Estimates, from a fitted model

# ML-estimated Young modulus [GPa]; ML-estimated hardness H [HV]
V₀.₀₇₂Pd₀.₉₂₈ 160, 150
Co₀.₆₃Pd₀.₃₇ 200, 210
NiCoSb 150, 420
B₄Si 320, 2700
Pt₀.₉₃Rh₀.₀₇ 170, 90
Ba2LiCoN2 59, 400
Er2Y2Lu2Si6O21 (C2/m) 180, 1000
Fe₀.₉₇Ni₀.₀₃ 200, 250
Pr₃Ni₁.₁₆Mn₀.₄Ge₇ 120, 480
Hf2SiSn 170, 605
Co₀.₅₈V₀.₄₂C 320, 1500
B₄N 490, 3800
FeSiClO₃ 75, 627
SrHf4Au3O12 180, 1000
cubic AlCTa₃ (No. 221) 270, 900
Li₂Ti₂O₅ 170, 717
LiH₄C₆N₅ 16, 130
As₀.₉₉₅₈S₀.₀₀₄₂ 76, 130
Nb₂₁Zn₂₅ 220, 694
Ge0.95Si0.05O2 100, 1000
rhombohedral LiMo₆Se₈ (No. 148) 61, 340
TaZrN₂ 430, 2000
Mn₂TlB₂ 170, 620
Ti₀.₉₂Pr₀.₀₈C₀.₉₈ 400, 2700